These calculated values have been blurred a little, so none is exact

polar orthorhombic HfO2, Ta-on-Hf substitution and one Mg atom in place of a host Hf atom on neighbouring sites | approximate HSE06 (remark: some electrons of Mg_Hf–Ta_Hf(-5) may be the host's own; Mg_Hf–Ta_Hf(-5) may not be converged; some electrons of Mg_Hf–Ta_Hf(-6) may be the host's own; Mg_Hf–Ta_Hf(-6) may not be converged) | -5/-6 charge-state transition energy above the VBM 5.9 eV